Machine-learning estimates, not calculations

zinc-blende CdTe, interstitial Pd diffusion, 1+ charge state | ML-HSE06 | migration barrier 0.34 eV
C (space group Fd-3m), In on C's site next to Sn on C's site | estimated HSE06 (remark: shallow levels aren't counted) | acceptor ionization energy (0/-) 3.46 eV
β-Si₃N₄ (space group P6₃/m), Nb at the Si position neighboring O at the N position | ML-HSE06 (remark: shallow levels aren't counted) | (0/-) charge transition level below the CBM 1.75 eV
InGaZnO4 (space group P2/m), N on O's site next to Re on Zn's site, an ordered alloy | estimated HSE06 | binding energy Eb for N_O⁰ + Re_Zn³⁺ → (N_O-Re_Zn)³⁺ (> 0 is attractive) 1.23 eV
4H-SiC (space group P63mc), Ge on C's site next to vanadium (V, which isn't a vacancy) on Si's site | ML-HSE06 | binding energy Eb for Ge_C⁺ + vanadium_Si⁺ → (Ge_C-vanadium_Si)²⁺ (> 0 is attractive) 0.58 eV
monoclinic HfZrO₄ (space group Pc), Ag at the Zr position neighboring La at the Hf position, compositionally ordered alloy | ML-HSE06 (remark: shallow levels aren't counted) | acceptor ionization energy (0/-) 0.95 eV
wurtzite AlN (space group P63mc), Ga on Al's site next to Sn on Al's site | estimated HSE06 (remark: shallow levels aren't counted) | (+/-) charge transition level above the VBM 4.49 eV
h-BN (space group P63/mmc), Ga on N's site next to N on B's site | surrogate HSE06 (remark: shallow levels aren't counted) | donor ionization energy (+/0) 3.92 eV
α-quartz SiO₂, Re at the Si position neighboring Sn at the Si position | ML-estimated HSE06 (remark: shallow levels aren't counted) | (2+/+) charge transition level above the VBM 1.75 eV
diamond cubic Si, substitutional Ga neighboring substitutional Se | surrogate HSE06 | binding energy Eb for Ga_Si⁻ + Se_Si²⁺ → (Ga_Si-Se_Si)⁺ (> 0 is attractive) 1.41 eV
zinc-blende InP (space group F-43m), vacancy of In next to interstitial Fe | ML-predicted HSE06 (remark: shallow levels aren't counted) | (+/0) charge transition level above the VBM 0.13 eV
zinc-blende ZnTe, Zn-vacancy-assisted migration of Zn-site Be, 2- charge state | estimated r2SCAN | migration barrier 1.52 eV
bixbyite In₂O₃, interstitial H diffusion, 1+ charge state | surrogate r2SCAN | migration barrier 0.98 eV
fluorite-type CaF₂, interstitial Ge diffusion, 4+ charge state | ML-estimated r2SCAN | migration barrier 2.39 eV
Cu (space group Fm-3m), F migration by the vacancy mechanism, fcc, on Cu's site, paired with a vacancy of Cu | estimated r2SCAN | migration barrier 0.67 eV
monoclinic Ga₂O₃, C at the O position neighboring Mo at the Ga position | estimated HSE06 | binding energy Eb for C_O⁴⁺ + Mo_Ga²⁺ → (C_O-Mo_Ga)⁶⁺ (> 0 is attractive) -2.24 eV
rhombohedral LaAlO₃, Li at the La position neighboring a La monovacancy | ML-estimated HSE06 (remark: shallow levels aren't counted) | acceptor ionization energy (0/-) 0.52 eV
WC-type TaN, N-vacancy-assisted migration of N-site Se | estimated r2SCAN | migration barrier 5.15 eV
wurtzite GaN (space group P63mc), As on N's site next to interstitial C | estimated HSE06 | binding energy Eb for As_N⁰ + Cᵢ⁺ → (As_N-Cᵢ)⁺ (> 0 is attractive) 0.37 eV
monoclinic HfO₂ (space group P2₁/c), B at the Hf position neighboring a Co interstitial | surrogate HSE06 (remark: shallow levels aren't counted) | (-/2-) charge transition level above the VBM 4.82 eV
HfSiO4 (space group I41/amd), In on Hf's site next to Zn on Si's site | ML-predicted HSE06 (remark: shallow levels aren't counted) | acceptor ionization energy (0/-) 0.92 eV
sapphire (Al₂O₃), Ca at the Al position neighboring Hf at the Al position | surrogate HSE06 (remark: shallow levels aren't counted) | (-/2-) charge transition level above the VBM 7.75 eV
zinc-blende AlAs (space group F-43m), N on As's site next to interstitial H | ML-predicted HSE06 (remark: shallow levels aren't counted) | (+/-) charge transition level above the VBM 1.15 eV
rutile SnO₂ (space group P4₂/mnm), W at the Sn position neighboring a Sn monovacancy | ML-predicted HSE06 (remark: shallow levels aren't counted) | (+/-) charge transition level above the VBM 1.55 eV